Compound, Symmetry, System, Method, Remark, Result
Al₄BLiO₈, "F4̄3m, cubic", -, ML-r2SCANh, -, electronic permittivity 2.9
AlF₄K, "P2, monoclinic", -, ML-DFT (r2SCAN), -, bulk modulus 47 GPa
SeSn, "Cmcm, orthorhombic", -, ML-r2SCAN+rVV10, -, hole mass 0.19 m_e
As₃Se(111) slab, "Pnma, orthorhombic", -, ML-DFT (r2SCAN), -, surface energy 0.1 J/m²
BL GeF₄, -, -, ML-r2SCAN+rVV10, this method failed a lab check, work of separation 0.32 J/m²
Cmcm YGe₃(001) on R3̄m RbLaO₂(101̄4), -, -, ML-r2SCAN+rVV10, this method failed a lab check, work of separation 0.9 J/m²
amorphous Ga₄₂Se₃₄Ge₂₄, -, -, ML-r2SCAN+rVV10, a learned potential made the glass, formation energy -0.3 eV/atom
C₃₁H₁₆BF₁₃O₂, "P1, triclinic", -, ML-hybrid DFT (HSE06), -, estimated band gap 3.2 eV
Pb(001) on Nb2C(0001) (anti-CdI2 structure), -, -, ML-r2SCAN+rVV10, this method failed a lab check, work of separation 2.5 J/m²
amorphous Si₀.₇₁La₀.₂₉O₁.₃₃N₀.₃₅, -, -, ML-DFT (r2SCAN), a learned potential made the glass, formation energy -2.7 eV/atom
Ag₂O₂Pb, "P4₃2₁2, tetragonal", -, ML-HSEsol, -, static dielectric constant 12
Ga₂NiPt₉(111) slab, "P4/mmm, tetragonal", -, ML-RPBE, -, adsorption energy of CO by RPBE -1.6 eV
Ni₄V₈Zn, "I4/mmm, tetragonal", -, ML-DFT (r2SCAN), -, shear modulus 81 GPa
film of Pna2₁ LiB₃O₅(100) on Fm3̄m SrF₂(111), -, -, ML-r2SCAN+rVV10 with HSE06 band edges, -, valence offset (film less substrate) 1.1 eV
Ca₂Cr₂Te₇Tl₄, "R3̄m, rhombohedral", -, ML-DFT (r2SCAN), without LO-TO splitting, highest zone-center phonon frequency 218 cm⁻¹
Ba₂O₄Sn, "I4/mmm, tetragonal", "Sn–Ba antisite pair, charge: 0", ML-DFT (r2SCAN), -, energy to exchange two nearby atoms 5.6 eV
Cu₂In₃Sn(101) slab, "P4̄m2, tetragonal", -, ML-DFT (r2SCAN), -, work function 4.2 eV
La3PdCu8, R-3m, -, ML-DFT (r2SCAN), -, plasma frequency 3.5 eV
C₁₆H₄₀As₂N₂Se₆, "P1̄, triclinic", -, ML-hybrid DFT (HSE06), -, estimated band gap 3.1 eV
Nb₃Se₂, "P4/mbm, tetragonal", -, ML-DFT (r2SCAN), -, bulk modulus 78 GPa
Ca₂Nb₂O₇(111) slab, "Cmcm, orthorhombic", from the bulk band edges, ML-hybrid DFT (HSE06), -, ionization potential 7.2 eV
Fe₈₇Sc₁₃ glass, -, -, ML-DFT (r2SCAN), a learned potential made the glass, density 6.8 g/cm³
ordered Hf₀.₈₇₅Zr₀.₁₂₅O₂, "P1, triclinic", -, ML-DFT (r2SCAN), without LO-TO splitting, highest zone-center phonon frequency 756 cm⁻¹
Co₆CrSe₈Ta, "P4̄2m, tetragonal", -, ML-DFT (r2SCAN), -, electronic permittivity 9